Properties predicted by machine learning for materials that may not exist (not first-principles results)

We ran ML-HSE06 + spin-orbit coupling on the interface of AlP₁₋ₓSbₓ (x = 0.4375) with Al₀.₃₇₅Ga₀.₆₂₅As₀.₉₃₇₅P₀.₀₆₂₅ grown on Ge(110) (remark: this method failed a lab check) and found that its hole barrier from the first layer into the second is 0.2 eV. We ran ML-HSE06 + spin-orbit coupling on the interface of GaP₁₋ₓSbₓ (x = 0.5625) with AlₓGa₁₋ₓAs (x = 0.9375) grown on In₀.₃₇₅Al₀.₆₂₅As(001) (remark: this method failed a lab check) and found that its hole barrier from the first layer into the second is 0.8 eV. We ran ML-HSE06 + spin-orbit coupling on the interface of GaAs₁₋ₓPₓ (x = 0.1875) with Si₁₋ₓGeₓ (x = 0.53125) grown on GaAs(001) (remark: this method failed a lab check) and found that its hole barrier from the first layer into the second is -0.3 eV. When the interface of In₀.₁₂₅Al₀.₆₈₇₅Ga₀.₁₈₇₅Sb with AlₓGa₁₋ₓSb (x = 0.0625) grown on GaSb(001) is calculated with ML-HSE06 + spin-orbit coupling (remark: this method failed a lab check), the hole barrier from the first layer into the second is -0.2 eV. We ran ML-HSE06 + spin-orbit coupling on the interface of Si₁₋ₓGeₓ (x = 0.5) with AlₓGa₁₋ₓP (x = 0.0625) grown on GaP(001) (remark: this method failed a lab check) and found that its hole barrier from the first layer into the second is 0.8 eV. We ran ML-HSE06 + spin-orbit coupling on the interface of In₀.₆₂₅Ga₀.₃₇₅As₀.₈₁₂₅P₀.₁₈₇₅ with Al₀.₅₆₂₅Ga₀.₄₃₇₅As₀.₃₇₅Sb₀.₆₂₅ grown on GaAs(001) (remark: this method failed a lab check) and found that its hole barrier from the first layer into the second is -0.4 eV. When the interface of InₓGa₁₋ₓN (x = 0.0625) with GaN grown on GaN(0001) is calculated with ML-HSE06 + spin-orbit coupling (remark: this method failed a lab check), the hole barrier from the first layer into the second is 0.1 eV. When ZnS0.875Se0.125/AlAs0.0625P0.9375 on AlP(110) is calculated with ML-HSE06 + spin-orbit coupling (remark: this method failed a lab check), the hole barrier from the first layer into the second is -0.6 eV. When the interface of Si₁₋ₓGeₓ (x = 0.9375) with Si₁₋ₓGeₓ (x = 0.625) grown on Ge(001) is calculated with ML-HSE06 + spin-orbit coupling (remark: this method failed a lab check), the hole barrier from the first layer into the second is 0.2 eV. When In0.0625Ga0.9375P0.75Sb0.25/In0.25Al0.75As0.6875Sb0.3125 on InP(001) is calculated with ML-HSE06 + spin-orbit coupling (remark: this method failed a lab check), the hole barrier from the first layer into the second is 0.2 eV. When the interface of InP with InP₁₋ₓSbₓ (x = 0.5) grown on In₀.₇₅Al₀.₂₅As(001) is calculated with ML-HSE06 + spin-orbit coupling (remark: this method failed a lab check), the hole barrier from the first layer into the second is -0.8 eV. When Zn0.1875Cd0.8125Te/Cd0.5Mg0.5Te on CdTe(001) is calculated with ML-HSE06 + spin-orbit coupling (remark: this method failed a lab check), the hole barrier from the first layer into the second is 0.4 eV. When the interface of InAs with In₀.₃₁₂₅Ga₀.₆₈₇₅As₀.₃₁₂₅Sb₀.₆₈₇₅ grown on GaSb(110) is calculated with ML-HSE06 + spin-orbit coupling (remark: this method failed a lab check), the hole barrier from the first layer into the second is -0.5 eV. We ran ML-HSE06 + spin-orbit coupling on the interface of In₀.₂₅Ga₀.₇₅As₀.₃₇₅Sb₀.₆₂₅ with AlₓGa₁₋ₓSb (x = 0.1875) grown on InP(001) (remark: this method failed a lab check) and found that its hole barrier from the first layer into the second is -0.1 eV. We ran ML-HSE06 + spin-orbit coupling on the interface of ZnO with InₓAl₁₋ₓN (x = 0.1875) grown on ZnO(0001) (remark: this method failed a lab check) and found that its hole barrier from the first layer into the second is 0.4 eV. When Si0.875Sn0.125/Si0.6875Ge0.3125 on Ge(110) is calculated with ML-HSE06 + spin-orbit coupling (remark: this method failed a lab check), the hole barrier from the first layer into the second is 0.0 eV. When the interface of InₓGa₁₋ₓAs (x = 0.8125) with AlAs₁₋ₓSbₓ (x = 0.6875) grown on InP(001) is calculated with ML-HSE06 + spin-orbit coupling (remark: this method failed a lab check), the hole barrier from the first layer into the second is -0.1 eV. We ran ML-HSE06 + spin-orbit coupling on the interface of GaSb with In₀.₃₁₂₅Al₀.₆₈₇₅As₀.₅₆₂₅Sb₀.₄₃₇₅ grown on In₀.₁₂₅Al₀.₈₇₅Sb(001) (remark: this method failed a lab check) and found that its hole barrier from the first layer into the second is 0.5 eV. We ran ML-HSE06 + spin-orbit coupling on Al0.5Ga0.5As0.875Sb0.125/Si0.28125Ge0.71875 on Si0.25Ge0.75(001) (remark: this method failed a lab check) and found that its hole barrier from the first layer into the second is -0.3 eV. When the interface of In₀.₂₅Ga₀.₇₅As₀.₁₈₇₅Sb₀.₈₁₂₅ with In₀.₀₆₂₅Al₀.₉₃₇₅As₀.₅₆₂₅Sb₀.₄₃₇₅ grown on InP(001) is calculated with ML-HSE06 + spin-orbit coupling (remark: this method failed a lab check), the hole barrier from the first layer into the second is 0.9 eV. When In0.4375Ga0.5625As0.1875P0.8125/Ge on Ge0.9Sn0.1(001) is calculated with ML-HSE06 + spin-orbit coupling (remark: this method failed a lab check), the hole barrier from the first layer into the second is -0.8 eV. When the interface of CdₓZn₁₋ₓO (x = 0.125) with In₀.₁₈₇₅Al₀.₁₈₇₅Ga₀.₆₂₅N grown on ZnO(0001) is calculated with ML-HSE06 + spin-orbit coupling (remark: this method failed a lab check), the hole barrier from the first layer into the second is 0.1 eV. We ran ML-HSE06 + spin-orbit coupling on the interface of GaAs with GaAs₁₋ₓPₓ (x = 0.3125) grown on In₀.₂₃₂₅Ga₀.₇₆₇₅As(001) (remark: this method failed a lab check) and found that its hole barrier from the first layer into the second is 0.1 eV. When the interface of In₀.₃₁₂₅Ga₀.₆₈₇₅As₀.₉₃₇₅P₀.₀₆₂₅ with Al₀.₆₈₇₅Ga₀.₃₁₂₅As₀.₈₇₅P₀.₁₂₅ grown on GaAs₀.₁₈₇₅P₀.₈₁₂₅(001) is calculated with ML-HSE06 + spin-orbit coupling (remark: this method failed a lab check), the hole barrier from the first layer into the second is 0.6 eV.